Ti3N4 (space group I-43d), interstitial H / ML-r2SCAN with HSE06 band edges (remark: further charges may be stable) / E(0/+) - E_VBM 1.3 eV
Sr2Pt3O8 (space group R-3m), O vacancy / ML-r2SCAN with HSE06 band edges (remark: further charges may be stable) / E(0/+) - E_VBM 0.6 eV
CaAu2O4 (space group I4_1/a), actinium at the calcium position (Ac_Ca) / ML-DD-RSH-CAM (remark: further charges may be stable) / E(0/+) - E_VBM 3.6 eV
Y3ScTe6 (space group R-3), tellurium antisite on the yttrium site (Te_Y) / ML-r2SCAN+rVV10 with HSE06 band edges (remark: further charges may be stable) / E(0/+) - E_VBM 0.5 eV
ScTaO4 (space group Pnc2), Zr on Sc's site / ML-r2SCAN with HSE06 band edges (remark: further charges may be stable) / E(0/+) - E_VBM 4.8 eV
Cu2HgGeSeS3 (space group Cm), iron at the copper position (Fe_Cu) / ML-r2SCAN with HSE06 band edges (remark: further charges may be stable) / E(0/+) - E_VBM 0.9 eV
CdBeS2 (space group Pna2_1), palladium at the cadmium position (Pd_Cd) / ML-r2SCAN with HSE06 band edges (remark: further charges may be stable) / E(0/+) - E_VBM 0.6 eV
AgIn2PSe2 (space group I-4m2), interstitial H / ML-r2SCAN+rVV10 with HSE06 band edges (remark: further charges may be stable) / E(0/+) - E_VBM 0.9 eV